Surrogate-model predictions

| Formula | Theory | Remark | Result |
|---|---|---|---|
| CsCl-type VTc(111)/cubic LaNi2(111) interface | surrogate r²SCAN+rVV10 | - | separation work 3.2 J/m2 |
| body-centered cubic Ta(110)/orthorhombic Ir3Si4(100) interface | surrogate r²SCAN+rVV10 | - | separation work 4.3 J/m2 |
| B2 ThTe(110)/rhombohedral KNdS2(10-11) interface | surrogate r²SCAN+rVV10 | this method failed a lab check: work of separation | separation work 0.7 J/m2 |
| half-Heusler TmNiSb(110)/monoclinic Bi2In4S9(001) interface | surrogate r²SCAN+rVV10 | - | separation work 1.6 J/m2 |
| cubic YPt3(111)/orthorhombic FeSe2(001) interface | surrogate r²SCAN+rVV10 | this method failed a lab check: work of separation | separation work 2.1 J/m2 |
| Fm-3m VN(100) on Pnma SnS(100) | surrogate r²SCAN+rVV10 | this method failed a lab check: work of separation | separation work 0.6 J/m2 |
| cubic HfC(100)/orthorhombic MoP2(010) interface | surrogate r²SCAN+rVV10 | - | separation work 1.8 J/m2 |
| trigonal PtSe2(0001)/cubic PrB6(111) interface | surrogate r²SCAN+rVV10 | - | separation work 0.6 J/m2 |
| cubic TiIr3(100)/tetragonal Ba2Nb5O9(001) interface | surrogate r²SCAN+rVV10 | - | separation work 2 J/m2 |
| tetragonal Ti4O5(101)/cubic SrHg(110) interface | surrogate r²SCAN+rVV10 | - | separation work 1.7 J/m2 |
| Pm-3m NdCd(110) on Cmc21 Rb2Se3(010) | surrogate r²SCAN+rVV10 | this method failed a lab check: work of separation | separation work 1.3 J/m2 |
| Pb(001) on VN(001) (rock salt structure) | surrogate r²SCAN+rVV10 | this method has passed no lab check, and failed one on pairs that react | ideal work of separation (W_sep) 0.8 J/m2 |